Surrogate-model predictions

[surrogate r2SCAN+rVV10] P63/mmc Ti(0001) on Fm-3m InTe(111): work of separation W_sep = 2.48 J/m2
[surrogate r2SCAN+rVV10] film of Ga(010) on YB-terminated YB2(11−21) (remark: this method has passed no lab check, and failed one on pairs that react): work of separation W_sep = 1.99 J/m2
[surrogate r2SCAN+rVV10] P63/mmc Sr(10-11) on I41/amd YSi2(001): work of separation W_sep = 1.77 J/m2
[surrogate r2SCAN+rVV10] Cmcm CaTi2O4(001) on Fm-3m ZrC(100): work of separation W_sep = 1.26 J/m2
[surrogate r2SCAN+rVV10] Pm-3n Mo3Si(111) deposited on P63/mcm Sc5Si3(0001): work of separation W_sep = 3.53 J/m2
[surrogate r2SCAN+rVV10] Pm-3m RuAl(100) deposited on Pm-3m ScRh3(110): work of separation W_sep = 4.62 J/m2
[surrogate r2SCAN+rVV10] P4/nmm LiOH(001) deposited on Pbca HfO2(001): work of separation W_sep = 0.42 J/m2
[surrogate r2SCAN+rVV10] Pbam Y4C5(100) on P4/mmm FePt(101): work of separation W_sep = 1.87 J/m2